Output of a DFT surrogate for real and hypothetical materials

FeRuIrAl (P-4m2) / ML-r²SCAN / Drude plasma energy ħΩ_p: 4.5 eV
Fd-3m MgSc2S4(110) on I41/a SrAu2O4(110) / ML-r2SCAN+rVV10 with HSE06 band edges / ΔE_v (MgSc2S4 relative to SrAu2O4): 0.6 eV
Nb1 Sn1 Ti2 (P42/mmc) / ML-r²SCAN / Drude plasma energy ħΩ_p: 3.1 eV
molybdenum (Im-3m), dilute limit of Si doping / ML-r²SCAN / solution energy E_sol (elemental solute reference): -0.5 eV
amorphous Ge30S47Ag23 / ML-r2SCAN+rVV10 (remark: a learned potential made the glass) / density: 4.7 g/cm^3
Ba1 P2 Zn2(103) surface (I4/mmm), from the bulk band edges / ML-r²SCAN / ionization energy: 3.7 eV
Ag7 Ba16 Na1 O32 Rh8 (I4/mmm) / ML-r²SCAN / formation energy from the elements: -1.9 eV/atom
Cd1 Mn1 Te3 Zn1(100) surface (Imm2) / ML-r²SCAN / surface formation energy: 0.3 J/m2
BaCu3Ru4S12 (I-43m), Cu and Ru on each other's sites, charge: 0 / ML-r²SCAN / formation energy of a pair of neighbouring anti-site defects: 1.5 eV
Ge3 Ru2 (Pbcn) / ML-r²SCAN / predicted energy gap: 0.6 eV
Al2 O7 Si2 (C2/c) / ML-r²SCAN / r2SCAN electronic dielectric constant: 2.7
HfO2(111) (Fm-3m)/PbCl2(001) (Pnma) / ML-r2SCAN+rVV10 with HSE06 band edges / ΔE_v (HfO2 relative to PbCl2): -0.1 eV
Sr2Rh6AlB (R-3m) / ML-r²SCAN / bulk elastic modulus: 132 GPa
GeSiO3 (C2/m) / ML-r2SCAN+U+rVV10 / bulk elastic modulus: 45 GPa
Tc in Ta at 500 K / ML-r²SCAN / ΔG_seg (bulk → GB): -0.2 eV
ML PdSe2 supported on graphite / ML-r2SCAN+rVV10 / work per unit area to rigidly separate the interface: 0.3 J/m2